formula & theory & remark & work of separation [J/m²] \\
\hline
orthorhombic LaYO3(110) deposited on orthorhombic TlAgTe(001) & ML-r²SCAN+rVV10 & this method failed a lab check & 0.89 \\
rhombohedral RbLaS2(0001) deposited on orthorhombic Ca2Al2O5(010) & ML-r²SCAN+rVV10 & this method failed a lab check & 0.31 \\
cubic TaC(100) deposited on orthorhombic Hf3AlN(001), fit 2 & ML-r²SCAN+rVV10 & this method failed a lab check & 3.02 \\
Fm-3m NaI(110) on Cmcm AgCuS(001) & ML-r²SCAN+rVV10 & this method failed a lab check & 0.54 \\
trigonal ZrTe2(0001) deposited on orthorhombic InS(010) & ML-r²SCAN+rVV10 & this method failed a lab check & 0.21 \\
cubic Pt(111) deposited on rhombohedral Sr2NI(10-14) & ML-r²SCAN+rVV10 & this method failed a lab check & 1.68 \\
cubic LiBr(100) deposited on orthorhombic CaSnO3(010) & ML-r²SCAN+rVV10 & this method failed a lab check & 1.11 \\
cubic ZnS(110) deposited on cubic C(100) & ML-r²SCAN+rVV10 & this method failed a lab check & 2.01 \\
cubic KH(110) deposited on tetragonal ZnGa2Se4(001) & ML-r²SCAN+rVV10 & this method failed a lab check & 1.15 \\
trigonal MgCl2(0001) deposited on orthorhombic BaTiO3(010), fit 3 & ML-r²SCAN+rVV10 & this method failed a lab check & 0.24 \\
cubic NiAl(110) deposited on cubic AuZn(100) & ML-r²SCAN+rVV10 & this method failed a lab check & 2.64 \\
cubic Li(111) deposited on cubic PbTe(100) & ML-r²SCAN+rVV10 & this method failed a lab check & 1.15 \\